Predictions of a model fitted to DFT (not simulated directly):

Ni$_{2}$IrSc$_{3}$ [#65] by ML-r²SCAN -> absorption cross section per particle volume (C$_{abs}$/V) for a small sphere immersed in water, 700 to 1350 nm 7.1 μm²/μm³
La$_{9}$Mg$_{4}$Ni$_{6}$As$_{12}$Pd$_{2}$ [#6] by ML-r²SCAN -> absorption cross section per particle volume (C$_{abs}$/V) for a small sphere immersed in water, 700 to 1350 nm 5.1 μm²/μm³